# A fitted model's guesses for real and hypothetical materials

ML-hybrid DFT (HSE06) run on Cd₂PbUO₆ [No. 225] finished: reflectance R (hν < E_g) = 0.15
ML-r2SCAN and r2SCAN+rVV10 run on WMo₃O₄S₄ [No. 156] finished: reflectance R (hν < E_g) = 0.27
ML-r2SCAN and HSE06 run on BiZn₂O₂(AsO₄) [No. 62] finished: reflectance R (hν < E_g) = 0.10
ML-DFT (r2SCAN) run on Ba₂SrPd₃O₆ [No. 69] finished: reflectance R (hν < E_g) = 0.16
ML-hybrid DFT (HSE06) run on NiGeF6 [R-3] finished: reflectance R (hν < E_g) = 0.039
ML-r2SCAN and r2SCAN+rVV10 run on Si₂Sn₃C₄N₆O₃₀ [No. 9] finished: reflectance R (hν < E_g) = 0.054
ML-hybrid DFT (HSE06) run on PbGdO(AsO₄) [No. 12] finished: reflectance R (hν < E_g) = 0.11
ML-hybrid DFT (HSE06) run on BaLaF5 [P4/mmm] finished: reflectance R (hν < E_g) = 0.049
ML-hybrid DFT (HSE06) run on SrFe2Co4O6F6 [R3m] finished: reflectance R (hν < E_g) = 0.10
ML-DFT (r2SCAN) run on PrScWO₆ [No. 163] finished: reflectance R (hν < E_g) = 0.13
ML-DFT (r2SCAN) run on C₁₁H₁₀CrO₃ [No. 11] finished: reflectance R (hν < E_g) = 0.08
ML-r2SCAN+U and HSE06 run on Gd₃CoO₆ [No. 36] finished: reflectance R (hν < E_g) = 0.12
ML-DFT (r2SCAN) run on MgZn3O4 [Pmn21] finished: reflectance R (hν < E_g) = 0.10
ML-DFT (r2SCAN) run on HfW₂O₈ [No. 198] finished: reflectance R (hν < E_g) = 0.09
ML-r2SCAN and r2SCAN+rVV10 run on TlBiMgBr₆ [No. 2] finished: reflectance R (hν < E_g) = 0.11
ML-hybrid DFT (HSE06) run on Sr₁₀Fe₇Bi₂W₃O₃₃ [No. 146] finished: reflectance R (hν < E_g) = 0.15
ML-DFT (r2SCAN) run on MgF₂ [No. 136] finished: reflectance R (hν < E_g) = 0.028
ML-DFT (r2SCAN) run on AlSnTaO₆ [No. 113] finished: reflectance R (hν < E_g) = 0.12
ML-DFT (r2SCAN) run on Pb₅HfTi₄O₁₅ [No. 35] finished: reflectance R (hν < E_g) = 0.18
ML-hybrid DFT (HSE06) run on Sm₃Mg₂V(CO₃)₆ [No. 2] finished: reflectance R (hν < E_g) = 0.07
ML-DFT (r2SCAN) run on Sc₂Se₂S [No. 7] finished: reflectance R (hν < E_g) = 0.23
ML-r2SCAN+U and HSE06 run on SrCaMnGe₂O₇ [No. 1] finished: reflectance R (hν < E_g) = 0.08
ML-hybrid DFT (HSE06) run on CdAlSbSe [No. 31] finished: reflectance R (hν < E_g) = 0.22
ML-DFT (r2SCAN) run on Mg₆CdZnO₈ [No. 123] finished: reflectance R (hν < E_g) = 0.09